Ti2ZrHf12N(123) (I-4, tetragonal) by ML-r2SCAN => surface energy per unit area 2.05 J/m²
Li2CaMn3O8 (P4332), (100) surface by ML-r2SCAN => surface energy per unit area 1.21 J/m²
In4Rh2Sc5(101) (Pbam, orthorhombic) by ML-r2SCAN => surface energy per unit area 1.37 J/m²
AlIn3LiP3TeS(001) (P2, monoclinic) by ML-r²SCAN+rVV10 => surface energy per unit area 0.58 J/m²
SeMg(111) (Aea2, orthorhombic) by ML-r²SCAN+rVV10 => surface energy per unit area 0.61 J/m²
W2Fe3Mg2Ba13N18(001) (P1, triclinic) by ML-r2SCAN => surface energy per unit area 0.61 J/m²
CuAuSb(110) (F-43m, cubic) by ML-r2SCAN => surface energy per unit area 0.66 J/m²
RuY3Sb4(01-11) (P-3m1, trigonal) by ML-r2SCAN => surface energy per unit area 0.72 J/m²
Sn4ZnPt15(001) (P4/mmm, tetragonal) by ML-r2SCAN => surface energy per unit area 1.69 J/m²
V6RhGe (F4132), (110) surface by ML-r2SCAN => surface energy per unit area 2.81 J/m²
TlCs3Br4(11-23) (R-3m, rhombohedral) by ML-r²SCAN+rVV10 => surface energy per unit area 0.22 J/m²
Zn11Sr(100) (I4_1/amd, tetragonal) by ML-r²SCAN+rVV10 => surface energy per unit area 1.22 J/m²
In3Sc10Te3(10-12) (P-62m, hexagonal) by ML-r²SCAN+rVV10 => surface energy per unit area 1.16 J/m²
Pt3Hf5(10-10) (P6_122, hexagonal) by ML-r2SCAN => surface energy per unit area 1.97 J/m²
Ti4MoSb4 (I4/m), (001) surface by ML-r2SCAN => surface energy per unit area 0.60 J/m²
Os3Ta6Zr2N5(0001) (R-3m, rhombohedral) by ML-r2SCAN => surface energy per unit area 2.31 J/m²
Sn3YLa5(0001) (P6_3/mcm, hexagonal) by ML-r2SCAN => surface energy per unit area 0.84 J/m²
Rh4O5(110) (I4/m, tetragonal) by ML-r2SCAN => surface energy per unit area 1.31 J/m²
WLu2Se6(110) (C2/c, monoclinic) by ML-r2SCAN => surface energy per unit area 0.23 J/m²
ZnFeLa3(001) (C2/m, monoclinic) by ML-r2SCAN => surface energy per unit area 0.71 J/m²
ZnPtGe(112) (P4/nmm, tetragonal) by ML-r2SCAN => surface energy per unit area 0.89 J/m²
NaLi2Sc3S6 (P-1), (001) surface by ML-r²SCAN+rVV10 => surface energy per unit area 0.64 J/m²
MnCe2N3(010) (Immm, orthorhombic) by ML-r2SCAN => surface energy per unit area 1.22 J/m²
TcNaF5(11-1) (C2/c, monoclinic) by ML-r2SCAN => surface energy per unit area 0.36 J/m²
Cu2CdGeTe4 (I-42m), (112) surface by ML-r2SCAN => surface energy per unit area 0.39 J/m²
NdPo2(111) (P2/c, monoclinic) by ML-r²SCAN+rVV10 => surface energy per unit area 0.49 J/m²
Al4PbCaO8(110) (Imm2, orthorhombic) by ML-r2SCAN => surface energy per unit area 1.42 J/m²
Bi4(P2Se6)3 (P21/c), (112) surface by ML-r²SCAN+rVV10 => surface energy per unit area 0.30 J/m²
PdBaRbSbO6(110) (F-43m, cubic) by ML-r²SCAN+rVV10 => surface energy per unit area 1.26 J/m²
CuLaS2(001) (P2_1/c, monoclinic) by ML-r²SCAN+rVV10 => surface energy per unit area 0.80 J/m²
Mn5Si2O10(100) (P2_1/c, monoclinic) by ML-r²SCAN+U => surface energy per unit area 0.87 J/m²
CsU2S6 (Immm), (011) surface by ML-r²SCAN+rVV10 => surface energy per unit area 0.46 J/m²